Learned estimates of DFT results:

ML-r2SCAN+rVV10 run on Hf (0001)/Mo2B (101) interface (remark: this method failed a lab check) finished: wetting angle θ = 0 degrees
ML-r2SCAN+rVV10 run on Sr (001)/TaC (001) interface (remark: this method failed a lab check) finished: wetting angle θ = 0 degrees
ML-r2SCAN+rVV10 run on Mo (110)/Bi2O3 (010) interface (remark: this method failed a lab check) finished: wetting angle θ = 119 degrees
ML-r2SCAN+rVV10 run on Re(0001) on Ti2N(111) (anti-rutile structure) (remark: this method failed a lab check) finished: wetting angle θ = 78 degrees
ML-r2SCAN+rVV10 run on K (110)/β-gallia-type Al2O3 (100) interface (remark: this method failed a lab check) finished: wetting angle θ = 44 degrees
ML-r2SCAN+rVV10 run on AgMg(110) on V-ended V3Si(001) (A15 structure) (remark: this method failed a lab check) finished: wetting angle θ = 0 degrees
ML-r2SCAN+rVV10 run on Pb(001) on MoN(0001) (δ-MoN structure) (remark: this method failed a lab check) finished: wetting angle θ = 0 degrees
ML-r2SCAN+rVV10 run on Cu (001)/NaF (001) interface (remark: this method failed a lab check) finished: wetting angle θ = 145 degrees
ML-r2SCAN+rVV10 run on Ir(111) on Nb-ended Nb2AlC(0001) (211 MAX structure) (remark: this method failed a lab check) finished: wetting angle θ = 3 degrees
ML-r2SCAN+rVV10 run on Sn (100)/YB2 (10−11) interface (remark: this method failed a lab check) finished: wetting angle θ = 0 degrees
ML-r2SCAN+rVV10 run on V (110)/Ta2Si (112) interface (remark: this method failed a lab check) finished: wetting angle θ = 54 degrees
ML-r2SCAN+rVV10 run on Ta (110)/IrO2 (100) interface (remark: this method failed a lab check) finished: wetting angle θ = 20 degrees